Formula, Theory, Remark, Electron barrier [eV]
phosphorene monolayer on a Ga(010) electrode, ML-r2SCAN+rVV10 with HSE06 band edges, this method failed a lab check, 0.56
BiOBr monolayer on a PtTe2 electrode, ML-r2SCAN+rVV10 with HSE06 band edges, this method failed a lab check, -0.28
HfS2 monolayer on a Sn(101) electrode, ML-r2SCAN+rVV10 with HSE06 band edges, this method failed a lab check, 0.28
monolayer GeSe on Bi(0001), ML-r2SCAN+rVV10 with HSE06 band edges, this method failed a lab check, 0.96
WSSe monolayer (S side down) on a graphite electrode, ML-r2SCAN+rVV10 with HSE06 band edges, this method failed a lab check, 0.49
HfSe2 monolayer on a TaN(110) electrode, ML-r2SCAN+rVV10 with HSE06 band edges, this method failed a lab check, 0.14
monolayer MoSSe (Se side down) on VS2, ML-r2SCAN+rVV10 with HSE06 band edges, this method failed a lab check, 1.66
monolayer WSi2N4 on TaS2, ML-r2SCAN+rVV10 with HSE06 band edges, this method failed a lab check, 2.40